A fitted model's guesses for known or invented materials (not calculations)

Formula; Symmetry; Method; Birefringence at 589 nm
Ca6N2Te3; R-3c; ML-r2SCAN+rVV10 shifted to the HSE06 gap; 0.063
K2Ra2ZnHgTe3O12; No. 2; ML-r2SCAN shifted to the HSE06 gap; 0.143
K2Li14Hf3O14; No. 71; ML-r2SCAN shifted to the HSE06 gap; 0.0213
CaBiVO5; No. 14; ML-r2SCAN shifted to the HSE06 gap; 0.079
Tl3Pb5I8Cl5; No. 12; ML-r2SCAN+rVV10 shifted to the HSE06 gap; 0.125
coronene (C24H12); -; ML-r2SCAN+rVV10 shifted to the HSE06 gap; 0.91
K2CeAcSe4; No. 10; ML-r2SCAN+rVV10 shifted to the HSE06 gap; 0.110
Bi2MgSnO6; No. 99; ML-r2SCAN shifted to the HSE06 gap with spin–orbit coupling; 0.126
ThCo9H9N5O3; P-1; ML-r2SCAN+rVV10 shifted to the HSE06 gap; 0.64
K5BrCl4; R-3m; ML-r2SCAN+rVV10 shifted to the HSE06 gap; 0.0011
C7H14Cl2O3; I4mm; ML-r2SCAN+rVV10 shifted to the HSE06 gap; 0.035
RbCuF5; No. 71; ML-r2SCAN shifted to the HSE06 gap; 1.71
CuC3H7S2; No. 2; ML-r2SCAN+rVV10 shifted to the HSE06 gap; 0.26
Cs3Ag5Br8; No. 166; ML-r2SCAN+rVV10 shifted to the HSE06 gap; 0.0125
Ba2GeO3F2; No. 62; ML-r2SCAN shifted to the HSE06 gap; 0.0231
Ca3TlMoP5O20; No. 148; ML-r2SCAN shifted to the HSE06 gap; 0.040
TmY2AsO7; No. 63; ML-r2SCAN shifted to the HSE06 gap; 0.0220
Sr6Ca3H4S11; P-3m1; ML-r2SCAN+rVV10 shifted to the HSE06 gap; 0.0200
Cs2CuBrCl6; No. 139; ML-r2SCAN+rVV10 shifted to the HSE06 gap; 0.95
La2SF4; No. 166; ML-r2SCAN shifted to the HSE06 gap; 0.0204
PrGaTe3; No. 12; ML-r2SCAN+rVV10 shifted to the HSE06 gap; 0.49
Li2PaSb2O7; P-1; ML-r2SCAN shifted to the HSE06 gap; 0.132
S16H12Se; No. 2; ML-r2SCAN+rVV10 shifted to the HSE06 gap; 0.29
C23H27N3O3S; No. 1; ML-r2SCAN+rVV10 shifted to the HSE06 gap; 0.43